Rough figures, taken from calculations and perturbed at random

| Crystal | Symmetry | Case | Method | Remark | Result |
|---|---|---|---|---|---|
| sapphire (Al₂O₃) | - | C_{O}–C_{O} | approximate HSE | C_O–C_O(+6) may not be converged; a level of C_O–C_O may be missing | pairing energy for C_{O}³⁺ + C_{O}³⁺ ⇌ (C_{O}–C_{O})⁶⁺ (positive = bound) -0.22 eV |
| monoclinic HfO₂ | - | Ca_{Hf}–Ti_{Hf} | approximate HSE | - | (3−/2−) level relative to the valence band maximum 4.27 eV |
| bixbyite In₂O₃ | #206 | W_{In}–Zr_{In} | approximate HSE | - | pairing energy for W_{In}³⁺ + Zr_{In}⁺ + e⁻ ⇌ (W_{In}–Zr_{In})³⁺ (positive = bound) -0.28 eV |
| diamond cubic Si | - | Bi_{Si}–Zn_{Si} | approximate HSE | - | pairing energy for Bi_{Si}⁺ + Zn_{Si}²⁻ ⇌ (Bi_{Si}–Zn_{Si})⁻ (positive = bound) 1.42 eV |